These calculated values have been blurred a little, so none is exact

Calculations on a defect pair of Zr on the Al site and Zr on the Al site in alpha-Al₂O₃ [R-3c] with approximate HSE06 yield an E(2−/−) - E_VBM of 7.81 eV. With approximate HSE06, we obtain for a defect pair of F at an interstitial site and Ca on the Zr site in monoclinic ZrO₂ [P2₁/c] (remark: Ca_Zr–F_i(-1) can rearrange into a lower defect; the host may rearrange around Ca_Zr–F_i(-1); Ca_Zr–F_i can rearrange into a lower defect; the host may rearrange around Ca_Zr(0); F_i can rearrange into a lower defect) a binding energy of the complex (isolated defects minus complex) for (Ca_Zr-Fᵢ)⁻ formed from Ca_Zr⁰ + Fᵢ⁻ of 1.65 eV. Calculations on a defect pair of a vacant N site and C on the Ga site in wurtzite GaN with approximate HSE06 (remark: C_Ga–v_N can rearrange into a lower defect) yield a binding energy of the complex (isolated defects minus complex) for (C_Ga-Va_N)⁰ formed from C_Ga⁺ + Va_N⁻ of 2.31 eV. Calculations on Be on Si's site next to P on C's site in 4H-SiC [P63mc] with approximate HSE06 yield a binding energy of the complex (isolated defects minus complex) for neutral defects of 4.35 eV. Calculations on a defect pair of Ti on the Hf site and N on the O site in hafnon (HfSiO₄) with approximate HSE06 yield a binding energy of the complex (isolated defects minus complex) for neutral defects of -0.01 eV. Calculations on a defect pair of W on the Hf site and Ca on the Hf site in baddeleyite-type HfO₂ with approximate HSE06 (remark: some electrons of W_Hf(-3) may be the host's own) yield a binding energy of the complex (isolated defects minus complex) for Fermi level at the conduction band minimum of -0.24 eV. With approximate HSE06, we obtain for a defect pair of a vacant Zn site and Li on the Zn site in InGaZnO₄ [P2/m] (ordered alloy phase) (remark: the host may rearrange around Li_Zn–v_Zn(0); the host may rearrange around v_Zn(0)) a binding energy of the complex (isolated defects minus complex) for neutral defects of 1.55 eV. With approximate HSE06, we obtain for a defect pair of a vacant O site and Al on the Sc site in cubic Sc₂O₃ (remark: at or just beyond a band edge in HSE06) an E(2−/−) - E_VBM of 4.86 eV. With approximate HSE06, we obtain for a defect pair of Ta on the Hf site and Al on the Zr site in ordered Hf₀.₅Zr₀.₅O₂ [Pc] (ordered alloy phase) a binding energy of the complex (isolated defects minus complex) for (Al_Zr-Ta_Hf)⁺ formed from Al_Zr⁰ + Ta_Hf⁺ of 0.36 eV. With approximate HSE06, we obtain for a vacancy of Cd next to a vacancy of Cd in zinc-blende CdTe [F-43m] (remark: v_Cd–v_Cd(0) can rearrange into a lower defect; the host may rearrange around v_Cd–v_Cd(0); v_Cd–v_Cd can rearrange into a lower defect) a binding energy of the complex (isolated defects minus complex) for Fermi level in the middle of the gap of -0.07 eV. Calculations on a defect pair of Re on the Mo site and Cl on the S site in 2H-MoS₂ [P6₃/mmc] with approximate HSE06 yield an E(0/+) - E_VBM of 0.56 eV. Calculations on a defect pair of Fe at an interstitial site and substitutional Zn in c-Si with approximate HSE06 yield a binding energy of the complex (isolated defects minus complex) for (Zn_Si-Feᵢ)⁻ formed from Zn_Si²⁻ + Feᵢ⁺ of 1.06 eV. With approximate HSE06, we obtain for a defect pair of a vacant O site and a vacant O site in wurtzite ZnO [P6₃mc] (remark: v_O–v_O(+4) may not be converged) a binding energy of the complex (isolated defects minus complex) for (Va_O-Va_O)⁴⁺ formed from Va_O²⁺ + Va_O²⁺ of -1.51 eV. With approximate r2SCAN, we obtain for Ru interstitial migration in GaAs [F-43m] (zinc-blende, q = +2) (remark: At the highest saddle the closed shell isn't the lowest electronic state; If the spin changes on the way, to 2 unpaired electrons, the barrier in r2SCAN in the smaller cell could be as low as 1.29 eV; If the spin changes on the way, to 4 unpaired electrons, the barrier in r2SCAN in the smaller cell could be as low as 1.36 eV) a ΔEm for 3D migration of 1.23 eV. With approximate HSE06, we obtain for Al on Ti's site next to Ga on Ti's site in rutile TiO2 [P42/mnm] (remark: sensitive to the host's soft mode) a binding energy of the complex (isolated defects minus complex) for (Al_Ti-Ga_Ti)²⁻ formed from Al_Ti⁻ + Ga_Ti⁻ of 0.16 eV. With approximate HSE06, we obtain for a defect pair of H at an interstitial site and O on the F site in fluorite CaF₂ an E(2−/0) - E_VBM of 7.83 eV. With approximate HSE06, we obtain for a defect pair of Ga on the Si site and C on the O site in α-quartz SiO₂ (remark: C_O–Ga_Si can rearrange into a lower defect) a binding energy of the complex (isolated defects minus complex) for (C_O-Ga_Si)²⁻ formed from C_O⁻ + Ga_Si⁻ of -0.71 eV. Calculations on F interstitial migration in GeO₂ [P4₂/mnm] (rutile, q = -1) with approximate HSE06 yield an energy barrier for migration along [0 0 1] of 0.32 eV. With approximate r2SCAN, we obtain for Cl interstitial migration in GaP [F-43m] (zinc-blende, q = +1) a ΔEm for 3D migration of 1.52 eV. Calculations on a defect pair of a vacant Si site and O on the N site in beta-Si₃N₄ [P6₃/m] with approximate HSE06 (remark: the host may rearrange around O_N–v_Si(-1); O_N–v_Si can rearrange into a lower defect; v_Si can rearrange into a lower defect) yield a binding energy of the complex (isolated defects minus complex) for (O_N-Va_Si)⁻ formed from O_N⁺ + Va_Si²⁻ of 3.02 eV. With approximate HSE06, we obtain for Ca on Al's site next to Ge on Al's site in wurtzite AlN [P63mc] a binding energy of the complex (isolated defects minus complex) for neutral defects of 4.97 eV. With approximate HSE06, we obtain for Al on C's site next to S on C's site in C [Fd-3m] a binding energy of the complex (isolated defects minus complex) for neutral defects of 3.93 eV. With approximate r2SCAN, we obtain for Ge interstitial migration in SrTiO₃ [I4/mcm] (tetragonal, q = +4) a ΔEm for 3D migration of 1.74 eV. With approximate HSE06, we obtain for Hf on In's site next to Mg on In's site in bixbyite In2O3 [Ia-3] a binding energy of the complex (isolated defects minus complex) for Fermi level in the middle of the gap of 0.6 eV.